| compound | method | remark | n-SBH [eV] |
|---|---|---|---|
| TaNi3/F-terminated diamond(001) Schottky junction | ML-r2SCAN with HSE06 band edges | this method failed a lab check | 1.15 |
| SrSi/GaN(000-1) Schottky junction | ML-r2SCAN with HSE06 band edges | this method failed a lab check | 1.29 |
| BaGe6/AlGaN2(000-1) Schottky junction | ML-r2SCAN with HSE06 band edges | this method failed a lab check | 2.42 |
| FeGe/BAs(001) Schottky junction | ML-r2SCAN with HSE06 band edges | this method failed a lab check | 1.22 |
| PdTe on ZnO(0001) | ML-r2SCAN with HSE06 band edges | this method failed a lab check | -0.45 |
| La5Si3 on 6H-SiC(0001) | ML-r2SCAN with HSE06 band edges | this method failed a lab check | 0.83 |
| Mo3Ga on InAlAs2(110) | ML-r2SCAN with HSE06 band edges | this method failed a lab check | 0.46 |
| MoNi4/GaP(110) Schottky junction | ML-r2SCAN with HSE06 band edges | this method failed a lab check | 1.27 |
| ZrSi2/AlGaN2(10-10) Schottky junction | ML-r2SCAN with HSE06 band edges | this method failed a lab check | 1.49 |
| V2C/BP(001) Schottky junction | ML-r2SCAN with HSE06 band edges | this method failed a lab check | 1.08 |
| WRh3/AlN(0001) Schottky junction | ML-r2SCAN with HSE06 band edges | this method failed a lab check | 3.25 |
| W2B/Ga2AsP(001) Schottky junction | ML-r2SCAN with HSE06 band edges | this method failed a lab check | 0.99 |